None of the values below was calculated or measured; each is a machine-learned estimate of what the named method would yield. Some random noise has been added.

With the ML-predicted HSE functional, the binding energy E<sub>b</sub> (neutral defects, positive means attraction) for the Ag-vacancy pair (Ag<sub>Zn</sub>–V<sub>O</sub>) in indium gallium zinc oxide (InGaZnO<sub>4</sub>) (P2/m, No. 10, ordered mixed crystal) works out to 3.1 eV.
Question: For a complex of an Ag interstitial and a B interstitial in cubic Y₂O₃, what is the binding energy (positive if they attract) (between neutral defects) in ML-predicted HSE? Answer: about 1.67 eV.
In ML-predicted r²SCAN+rVV10, the separation energy per unit area (after relaxation, impurity kept on the side that minimizes the energy) associated with the Ir(111)/rutile-structured OsO$_{2}$(110) stack with chlorine impurities at 1.2e15 cm⁻² between the layers (remark: this method has passed no lab check, and failed one on pairs that react) is 1.95 J m⁻².
When Ti on Si's site next to interstitial H in diamond cubic Si (Fd-3m) is treated with ML-predicted HSE, the association energy (neutral defects, energy released on pairing) is about 1.3 eV.
For a cluster of three Zn substituted next to a vacancy in Ge with the Cl_i defect attached, ML-predicted HSE gives the attachment energy (one extra neutral interstitial joining a neutral cluster, positive if bound) as 4.60 eV.
